Surrogate-model predictions

Crystal  Theory  Remark  Work of separation per unit area [J/m²]
Os(0001) (P63/mmc)/BaZnO2(0001) (P3121)  estimated r²SCAN+rVV10  this method failed a lab check: work of separation  1.2